# Predictions of a model fitted to DFT for real and hypothetical materials (not first-principles results)

Within ML-r²SCAN, Ba2ZnWO6 (Cmmm) is found to have an effective hole mass of 1.51 m0.